formula	theory	remark	result
interface of Ge with InP, coherently strained to (001)-oriented GaAs	ML-HSE06 + spin-orbit coupling	this method failed a lab check	conduction band offset E_c(InP) − E_c(Ge) -0.1 eV
interface of Al0.4375In0.5625P with Si0.40625Ge0.53125Sn0.0625, coherently strained to (110)-oriented Si0.75Ge0.25	ML-HSE06 + spin-orbit coupling	this method failed a lab check	conduction band offset E_c(Si0.40625Ge0.53125Sn0.0625) − E_c(In0.5625Al0.4375P) -0.1 eV